compound & theory & remark & result \\
\hline
glassy Si0.09As0.25Sb0.18Te0.14S0.34 & ML-HSE06 hybrid DFT & a learned potential made the glass & predicted gap without tail states 1.97 eV \\
amorphous Si79Y14La7 oxynitride with 8% N & ML-HSE06 hybrid DFT & a learned potential made the glass & predicted gap with tail states 5.10 eV \\
glassy Sc0.21Si0.14Se0.65 & ML-HSE06 hybrid DFT & a learned potential made the glass & predicted gap without tail states 2.77 eV \\
glassy SiAlSrOxNy (Si:Al:Sr = 69:26:5, O:N = 93:7) & ML-HSE06 hybrid DFT & a learned potential made the glass & predicted gap with tail states 5.13 eV \\
amorphous Si46Al35Ta19 oxide & ML-HSE06 hybrid DFT & a learned potential made the glass & predicted gap with tail states 5.01 eV \\
glassy Si0.06Sb0.06Te0.05Se0.83 & ML-r²SCAN+D3 & a learned potential made the glass & predicted gap without tail states 1.45 eV \\
glassy Ga0.68Pb0.12S0.2 & ML-HSE06 hybrid DFT & a learned potential made the glass & predicted gap without tail states 1.84 eV \\
glassy Si0.52Y0.31Mg0.17O1.675 & ML-r2SCAN meta-GGA & a learned potential made the glass & predicted gap with tail states 4.60 eV \\
glassy SiNbYOxNy (Si:Nb:Y = 52:40:8, O:N = 90:10) & ML-HSE06 hybrid DFT & a learned potential made the glass & predicted gap with tail states 3.76 eV \\
amorphous Sb39Al34Ta27 oxynitride with 24% N & ML-r2SCAN meta-GGA & a learned potential made the glass & predicted gap with tail states 2.52 eV \\
amorphous Si55Mn45 oxynitride with 40% N & ML-r2SCAN meta-GGA & a learned potential made the glass & predicted gap with tail states 2.06 eV \\
glassy Si0.44Al0.3La0.26O1.72 & ML-HSE06 hybrid DFT & a learned potential made the glass & predicted gap with tail states 5.66 eV \\
amorphous Ge19As31Te50 & ML-r²SCAN+D3 & a learned potential made the glass & predicted gap without tail states 1.03 eV \\
glassy SiAlOxNy (Si:Al = 98:2, O:N = 88:12) & ML-HSE06 hybrid DFT & a learned potential made the glass & predicted gap with tail states 5.22 eV \\
glassy Ge0.32Sb0.26Te0.42 & ML-r²SCAN+D3 & a learned potential made the glass & predicted gap without tail states 0.93 eV \\
amorphous Se96Sc4 oxide & ML-r2SCAN meta-GGA & a learned potential made the glass & predicted gap with tail states 3.02 eV \\
amorphous Si86Sc8Y6 oxide & ML-HSE06 hybrid DFT & a learned potential made the glass & predicted gap with tail states 6.04 eV \\
amorphous S74Sr26 oxide & ML-r2SCAN meta-GGA & a learned potential made the glass & predicted gap with tail states 4.17 eV \\
amorphous Al68Si20Fe6V6 oxide & ML-HSE06 hybrid DFT & a learned potential made the glass & predicted gap with tail states 4.43 eV \\
amorphous Al38Mg31Si23Ti8 oxide & ML-HSE06 hybrid DFT & a learned potential made the glass & predicted gap with tail states 4.71 eV \\
amorphous As87La13 oxynitride with 18% N & ML-HSE06 hybrid DFT & a learned potential made the glass & predicted gap with tail states 3.67 eV \\
glassy La0.2As0.16Te0.46Se0.18 & ML-r²SCAN+D3 & a learned potential made the glass & predicted gap without tail states 1.45 eV \\
glassy TaTiOxNy (Ta:Ti = 75:25, O:N = 68:32) & ML-HSE06 hybrid DFT & a learned potential made the glass & predicted gap with tail states 3.10 eV \\
glassy Ge0.06As0.36Te0.45Se0.13 & ML-r²SCAN+D3 & a learned potential made the glass & predicted gap without tail states 1.13 eV \\